{"formula": "a-Hf₀.₉₄Bi₀.₀₆O₁.₉₇", "xc": "ML-r2SCAN+rVV10", "remark": "a learned potential made the glass", "Young's modulus [GPa]": 144}
{"formula": "GaN(101̄0)–CrP₂ interface", "xc": "ML-r2SCAN with HSE06 band edges", "remark": "this method failed a lab check", "electron barrier [eV]": 0.8}
{"formula": "P4₂/mnm MgF₂(110) covered by Fddd TiGe₂(010), coincidence cell 2", "xc": "ML-r2SCAN+rVV10", "remark": "this method failed a lab check", "work of separation [J/m²]": 0.5}
{"formula": "ordered In₁.₅Ga₁.₅OsO₇", "sg": "P1, triclinic", "xc": "ML-DFT-HSE06", "estimated band gap [eV]": 2.1}
{"formula": "CaMg₂As₂", "sg": "P3̄m1, trigonal", "xc": "ML-r2SCAN and r2SCAN+rVV10", "electronic permittivity": 7.7}
{"formula": "PbCr(HF₂)F₄", "sg": "P1̄, triclinic", "xc": "ML-DFT-r2SCAN", "hole mass [m_e]": 11}
{"formula": "Ba3RhCu", "sg": "P21/m", "xc": "ML-DFT-r2SCAN", "resistivity at 300 K [μΩ cm]": 93}
{"formula": "Ta₂Ru₃Rh₆", "sg": "P1̄, triclinic", "xc": "ML-DFT-r2SCAN", "formation energy [eV per atom]": -0.3}